Machine-learning estimates, not calculations

surrogate r²SCAN+rVV10 predicts that I41/amd Sn(110) on Fm-3m Na2Se(111) (remark: this method failed a lab check: work of separation) has a work of separation of 0.38 J/m^2.